Neural-network predictions:

ML-r2SCAN+rVV10 predicts that amorphous GeO2-Ga2O3 (molar ratio 77.3:22.7) (remark: a learned potential made the glass) has an energy of formation from the elements of -1.79 eV per atom. ML-r2SCAN+rVV10 predicts that amorphous Te62Se29Si5Ga4 (remark: a learned potential made the glass) has an energy of formation from the elements of -0.01 eV per atom.